Surrogate-model predictions

monoclinic ZrO2 (P21/c), Ca_Zr substitutional defect in the first coordination shell of substitutional C on the Zr site / ML-HSE06 / binding energy for C_Zr(+1) + Ca_Zr(0) → C_Zr–Ca_Zr(+1): 1.42 eV
polar orthorhombic HfO2 (Pca21), complex of carbon replacing a hafnium atom and fluorine on the oxygen site / ML-predicted HSE06 (remark: shallow levels aren't counted) / ε(+1/-1) referenced to the valence band edge: 4.17 eV
4H-SiC, interstitial Ni next to interstitial Ni / estimated HSE06 / binding energy (positive if they attract) (Ni_i(+1) + Ni_i(+1) → Ni_i–Ni_i(+2)): -0.01 eV
θ-Al2O3 (C2/m), carbon in place of one aluminum atom next to a C_Al substitution / surrogate HSE06 / fixed-charge binding energy for C_Al(-2) + C_Al(-2) → C_Al–C_Al(-4): 1.9 eV
SnO2, interstitially diffusing Nb carrying total charge +2, rutile / ML-predicted HSE06 / diffusion barrier: 1.61 eV
wurtzite AlN, Ta substituting for Al paired with the H_i defect at nearest-neighbour distance / estimated HSE06 (remark: shallow levels aren't counted) / ε(+3/+1) referenced to the valence band edge: 1.66 eV
α-quartz SiO2, one K atom in an interstitial position adjacent to Nb substituting for Si / estimated HSE06 / binding energy (attraction positive) for Nb_Si(0) + K_i(+1) → Nb_Si–K_i(+1): 0.33 eV
wurtzite GaN, nearest-neighbor pair of a N atom at an interstitial site and C in place of one N atom / ML-HSE06 / pair binding energy for a Fermi level at mid-gap: 1.38 eV